- a-SiBPOx (Si:B:P = 58:21:21): ML-r²SCAN (remark: a learned potential made the glass) ε(0) 3.94